ML estimates (not calculations).

ML-DFT-HSE06 predicts that RbFrMo3O10 (001) in P-1 (from the bulk band edges) has a VBM depth below vacuum of 7.44 eV.
ML-DFT-r2SCAN predicts that Au6Mo5Al in Immm has a compression modulus of 195 GPa.
ML-DFT-r2SCAN gives Al5As2PO3 in Pmm2 a G-modulus of 37.6 GPa.
ML-r²SCAN+rVV10 with HSE06 band edges gives monolayer BiOCl on Al(110) (remark: this method failed a lab check) a Schottky barrier height for electrons of -0.41 eV.